Surrogate-model predictions

Q: What does surrogate HSE give for As on N's site next to Re on Ga's site in wurtzite GaN (P63mc)?
A: The pairing energy for EF at midgap (positive means attraction) is 0.53 eV.

Task: estimate the ML-HSE result for an arsenic–tantalum defect pair (AsO–TaSn) in rutile SnO₂.
Answer: pairing energy for As(O)[+5] + Ta(Sn)[+1] ⇌ (As(O)-Ta(Sn))[+6] (positive means attraction) -1.1 eV